Properties predicted by machine learning for known or invented materials

[ML-r²SCAN+rVV10 with HSE06 band edges] LiNbO2 (0001) [P63/mmc]/Ba2PCl (10-14) [R-3m]: conduction offset (film less substrate) = 1.2 eV
[ML-r2SCAN meta-GGA] Y2Rh4AuSn3 [P-4m2]: elastic constant (C44) = 23 GPa